Machine-learning estimates, not calculations

Si2N2O (space group Cmc21), I on the N sublattice next to the Si vacancy by ML-estimated HSE06 (remark: shallow levels aren't counted) → -3/-4 level, VBM-referenced 5.79 eV
monoclinic ZrO2, interstitial H as a nearest neighbour of Re on the Zr sublattice by ML-HSE06 → pair binding energy (Re_Zr(+2) + H_i(+1) → Re_Zr–H_i(+3)) -0.22 eV
3C-SiC (space group F-43m), single As atom replacing Si paired with interstitial Co at nearest-neighbour distance by estimated HSE06 → reaction energy gain for As_Si(+1) + Co_i(+1) + e⁻ → As_Si–Co_i(+1) -0.38 eV
2H-WSe2 (space group P63/mmc), Li_W substitution paired with interstitial Cu by ML-estimated HSE06 → binding energy (attraction positive) for Li_W(-2) + Cu_i(+1) → Li_W–Cu_i(-1) 1.38 eV
α-quartz SiO2 (space group P3221), B on Si's site next to interstitial Cu by estimated HSE06 → complex binding energy with E_F at the conduction band's bottom -0.35 eV
wurtzite GaN, substitutional Cu on the Ga site paired with La on the Ga sublattice at nearest-neighbour distance by ML-estimated HSE06 (remark: shallow levels aren't counted) → transition level above valence band (0/-1) 0.93 eV
hexagonal La2O3, F on the O sublattice as a nearest neighbour of C occupying one La site by ML-estimated HSE06 → association energy for C_La(-3) + F_O(+1) → C_La–F_O(-2) 0.95 eV
bixbyite Sc2O3, F_O-N_O pair by estimated HSE06 → energy gain upon F_O(+1) + N_O(+2) → F_O–N_O(+3) -0.41 eV